Neural-network predictions (not first-principles results)

Calculations on hexagonal RbV₂AgSn₂O₁₀ [P6₃/m] (at T = 300 K) with ML-r2SCAN meta-GGA yield a percent of heat-carrying phonon scattering due to four-phonon processes of 24.0.

Calculations on monoclinic InCu₄AgCl₃F₉ [Pc] (at T = 300 K) with ML-r2SCAN+U yield a percent of heat-carrying phonon scattering due to four-phonon processes of 20.1.

Calculations on MgZnTeSe [Cc] (at 300 K) with ML-r2SCAN+rVV10 yield a percent of heat-carrying phonon scattering due to four-phonon processes of 13.2.

Calculations on orthorhombic Sr₂Hf₂Si₃Sn₃O₁₈ [P2₁2₁2₁] (at T = 300 K) with ML-r2SCAN meta-GGA yield a percent of heat-carrying phonon scattering due to four-phonon processes of 12.1.

With ML-r2SCAN+rVV10, we obtain for monoclinic CaPbSe₂ [C2/m] (at T = 300 K) a percent of heat-carrying phonon scattering due to four-phonon processes of 14.4.

Calculations on monoclinic Ga₂AlP₃ [Cc] (at T = 300 K) with ML-r2SCAN+rVV10 yield a percent of heat-carrying phonon scattering due to four-phonon processes of 6.6.

Calculations on cubic BaCaF₄ [Fm3̄m] (at T = 300 K) with ML-r2SCAN meta-GGA yield a percent of heat-carrying phonon scattering due to four-phonon processes of 9.7.

With ML-r2SCAN+rVV10, we obtain for tetragonal SrHI (strontium hydride iodide) [P4/nmm] (at T = 300 K) a percent of heat-carrying phonon scattering due to four-phonon processes of 12.9.

Calculations on trigonal YScAl₂O₆ [P3̄m1] (at T = 300 K) with ML-r2SCAN meta-GGA yield a percent of heat-carrying phonon scattering due to four-phonon processes of 4.24.

With ML-r2SCAN meta-GGA, we obtain for triclinic BaSr₂Si₃O₉ [P1̄] (at T = 300 K) a percent of heat-carrying phonon scattering due to four-phonon processes of 10.7.

Calculations on triclinic CaMg₈Hg₃S₁₂ [P1] (at T = 300 K) with ML-r2SCAN+rVV10 yield a percent of heat-carrying phonon scattering due to four-phonon processes of 20.4.

Calculations on cubic Ca₃ZnS₄ [P4̄3m] (at T = 300 K) with ML-r2SCAN+rVV10 yield a percent of heat-carrying phonon scattering due to four-phonon processes of 10.3.

Calculations on monoclinic Si₄FeTe₂S₇ [C2] (at T = 300 K) with ML-r2SCAN meta-GGA yield a percent of heat-carrying phonon scattering due to four-phonon processes of 11.3.

Calculations on rhombohedral PbTa₂O₆ (lead metatantalate) [R3̄m] (at T = 300 K) with ML-r2SCAN meta-GGA yield a percent of heat-carrying phonon scattering due to four-phonon processes of 18.6.

With ML-r2SCAN+rVV10, we obtain for stannite Ag₂CdSnS₄ (at T = 300 K) a percent of heat-carrying phonon scattering due to four-phonon processes of 38.8.

Calculations on tetragonal BeSe (beryllium selenide) [P4₂/mnm] (at T = 300 K) with ML-r2SCAN meta-GGA yield a percent of heat-carrying phonon scattering due to four-phonon processes of 6.2.

With ML-r2SCAN+rVV10, we obtain for trigonal Ra₂CaTe₃ [P3̄m1] (at T = 300 K) a percent of heat-carrying phonon scattering due to four-phonon processes of 11.1.

Calculations on monoclinic LiBaBO₃ [P2₁/c] (at T = 300 K) with ML-r2SCAN meta-GGA yield a percent of heat-carrying phonon scattering due to four-phonon processes of 11.8.

With ML-r2SCAN meta-GGA, we obtain for DyMoO4Cl [C2/m] (at 300 K) a percent of heat-carrying phonon scattering due to four-phonon processes of 20.9.

With ML-r2SCAN+rVV10, we obtain for monoclinic Ba₂CdBiP [P2₁/m] (at T = 300 K) a percent of heat-carrying phonon scattering due to four-phonon processes of 10.4.

With ML-r2SCAN meta-GGA, we obtain for orthorhombic BaSr₃Sn₂ [Pmc2₁] (at T = 300 K) a percent of heat-carrying phonon scattering due to four-phonon processes of 10.3.

Calculations on tetragonal GeCl₄ (germanium tetrachloride) [I4/mmm] (at T = 300 K) with ML-r2SCAN+rVV10 yield a percent of heat-carrying phonon scattering due to four-phonon processes of 29.3.

Calculations on Ir2Te3Se3 [Pmn21] (at 300 K) with ML-r2SCAN+rVV10 yield a percent of heat-carrying phonon scattering due to four-phonon processes of 3.13.

Calculations on monoclinic LuCrGeO₆ [P2₁] (at T = 300 K) with ML-r2SCAN+U yield a percent of heat-carrying phonon scattering due to four-phonon processes of 4.27.

With ML-r2SCAN+U, we obtain for Ga5O8 [C2/m] (at 300 K) a percent of heat-carrying phonon scattering due to four-phonon processes of 6.6.

With ML-r2SCAN meta-GGA, we obtain for cubic MgTe₂ (magnesium ditelluride) [Pa3̄] (at T = 300 K) a percent of heat-carrying phonon scattering due to four-phonon processes of 10.1.

With ML-r2SCAN meta-GGA, we obtain for monoclinic Ca₃As₆O₆N₈ [Cm] (at T = 300 K) a percent of heat-carrying phonon scattering due to four-phonon processes of 19.8.

Calculations on SrPb3F8 [I4/mmm] (at 300 K) with ML-r2SCAN meta-GGA yield a percent of heat-carrying phonon scattering due to four-phonon processes of 14.3.

Calculations on monoclinic Ni₂Sn₁₁O₁₃ [C2/m] (at T = 300 K) with ML-r2SCAN meta-GGA yield a percent of heat-carrying phonon scattering due to four-phonon processes of 7.4.

Calculations on monoclinic ScB₃S₆ [P2/m] (at T = 300 K) with ML-r2SCAN+rVV10 yield a percent of heat-carrying phonon scattering due to four-phonon processes of 6.4.

Calculations on orthorhombic SrMnPtO₄ [Imma] (at T = 300 K) with ML-r2SCAN+U yield a percent of heat-carrying phonon scattering due to four-phonon processes of 6.0.